The numbers that follow are not calculations or measurements: all are machine-learned estimates of what the specified method would give. Some random noise has been added.

Note on SiGe (F-43m) containing a single As atom replacing Ge and a single W interstitial as nearest neighbours: pair binding energy (neutral charge states, negative if unbound) with estimated HSE06 is about 0.0 eV.
Evaluating the neutral-pair binding energy for the nearest-neighbour configuration of the H_i defect and one C atom in place of a host O atom in polar orthorhombic HfO2 with estimated HSE06 gives 3.7 eV.
With exchange and correlation described by estimated r2SCAN, the segregation energy (negative when the best interface site is more stable than a site inside the semiconductor) for a substitutional Sn atom at the boundary between Ge(111) and a film of WGe2 (remark: an idealized interface) is about -0.3 eV.
Result for an interface between CaGe2 (CaSi2 type) and Si(111) containing Sc at an interstitial site (remark: an idealized interface), estimated r2SCAN level, segregation energy (final minus initial energy as the dopant leaves the semiconductor interior for the best interface site): about -0.7 eV.
Based on estimated HSE06, the pair binding energy (energy of the isolated neutral defects minus that of the neutral pair) for a pair of adjacent defects in Si (Fd-3m) comprising the F-on-Si substitution and substitutional Cd is estimated at about 2.3 eV.
